A fitted model's guesses for real and hypothetical materials (not calculations):

With ML-r²SCAN, we obtain for cubic Zn$_2$TcRh [Fm$\bar{3}$m] a formation energy of -0.09 eV/atom.
With ML-r2SCAN+rVV10, we obtain for Na3NbS4 [P212121] a G of 11.2 GPa.
With ML-r²SCAN, we obtain for the amorphous SiO$_2$/HfO$_2$ interface modified by an oxide layer of 75 at.% V and 25 at.% Tc on a cation basis (remark: a learned potential made the glass; this method failed a lab check; the HfO2 is largely crystalline) a V$_{th}$ shift of -0.234 V.
Calculations on Zn in dilute solid solution in cubic Cr [Im$\bar{3}$m] with ML-r²SCAN yield an impurity solution energy relative to its pure element of 0.48 eV.
Calculations on a Li vacancy defect in tetragonal LiGaTe$_2$ [I$\bar{4}$2d] with ML-HSE06 (remark: further charges may be stable) yield an acceptor level (0/-) above E$_v$ of 0.22 eV.
With ML-r²SCAN, we obtain for hexagonal Hf$_2$Re$_3$Mn [P6$_3$/mmc] a formation energy of -0.37 eV/atom.
Calculations on melt-quenched amorphous As$_{17}$Sb$_{16}$S$_{52}$Te$_{15}$ with ML-HSE06 (remark: a learned potential made the glass) yield an estimated E$_g$ excluding tail states of 1.91 eV.
With ML-r²SCAN, we obtain for monoclinic La$_4$Al$_2$O$_9$ [P2$_1$/c] a bulk modulus of 115 GPa.
Calculations on AlB2-type YSi$_2$(10$\bar{1}$1)/cubic BP(110) with ML-r2SCAN+rVV10 (remark: this method failed a lab check) yield a separation work of 1.65 J/m2.
Calculations on the (10-14) surface of CaHfAs2 [R-3m] with ML-r²SCAN yield a surface energy σ of 0.63 J/m2.
With ML-r2SCAN+rVV10, we obtain for Al2SeF4 [C2/m] a m$_h$* of 0.99 m₀.
Calculations on tetragonal HfMn$_4$Ga$_8$ [I4/mmm] with ML-PBEsol yield a G of 79 GPa.
Calculations on tetragonal YSi$_2$(103)/cubic Si(110), fit 2 with ML-r2SCAN+rVV10 (remark: this method failed a lab check) yield a separation work of 1.80 J/m2.
With ML-r²SCAN, we obtain for the (310) surface of Rb2Cd2Po2S [C2/m] an ionisation energy of 4.36 eV.
Calculations on KAlSe3O6Cl4 [Pnma] with ML-HSE06 yield an estimated bandgap of 4.59 eV.
With ML-r²SCAN, we obtain for tetragonal Mg$_3$Ag$_4$Al [I4/mmm] a formation energy of -0.17 eV/atom.
Calculations on C5H4LiP10 [P-1] with ML-r2SCAN+rVV10 yield an estimated bandgap of 1.73 eV.
With ML-r²SCAN, we obtain for orthorhombic La$_4$PtSi$_3$ [Pmm2] a ħω_p of 2.38 eV.
With ML-r2SCAN with hybrid band edges, we obtain for amorphous Si0.8Hf0.2O2 on Ge (remark: a learned potential made the glass; this method failed a lab check) a conduction-band offset ΔE$_c$ (barrier for electrons) of 4.17 eV.
With ML-r²SCAN, we obtain for SrPtGe2 [Cmcm] a resistivity ρ at 300 K of 28.3 micro-ohm cm.
Calculations on rhombohedral InAl(BO$_3$)$_2$ [R$\bar{3}$] with ML-HSE06 (remark: without LO-TO splitting) yield an ω$_{max}$(Γ) of 1272 1/cm.
With ML-r2SCAN and r2SCAN+rVV10, we obtain for triclinic Ge$_8$Se$_7$O [P$\bar{1}$] a static dielectric constant of 18.8.
Calculations on Ca2HgN2 [I4/mmm] with ML-PBEsol yield an estimated bandgap of 0.13 eV.
Calculations on CeZnPtGe2 [P4/nmm] with ML-r²SCAN yield a G of 46.0 GPa.
With ML-r²SCAN, we obtain for monoclinic Hf$_8$Ti$_3$Ta$_5$Al$_{12}$ [C2/m] a bulk modulus of 138 GPa.
With ML-r²SCAN, we obtain for tetragonal Zn$_2$MoGa [P4/mmm] a ħω_p of 4.97 eV.
With ML-r²SCAN, we obtain for triclinic Mg$_9$Be$_2$Al$_2$Re$_3$H$_{31}$ [P$\bar{1}$] a m$_h$* of 6.5 m₀.
With ML-RPBE, we obtain for a (11$\bar{1}$)-oriented monoclinic Sr$_3$ScSb$_3$ surface [P2$_1$/c] a RPBE adsorption energy of Cl of -1.67 eV.
Calculations on BL CdC$_4$N$_2$H$_4$Sb$_2$ with ML-r2SCAN+rVV10 (remark: this method failed a lab check) yield an interfacial work of separation of 0.302 J/m2.
With ML-r²SCAN, we obtain for Ag3Sb on InAlP2(001) an energy per unit interface area of 0.60 J/m2.
Calculations on a P vacancy defect in monoclinic Ba$_2$MgAsP [C2/m] with ML-DD-RSH-CAM (remark: further charges may be stable) yield an acceptor level (0/-) above E$_v$ of 1.88 eV.
Calculations on tetragonal Hf$_5$IrAl$_2$ [I4/mcm] with ML-r²SCAN yield a formation energy of -0.49 eV/atom.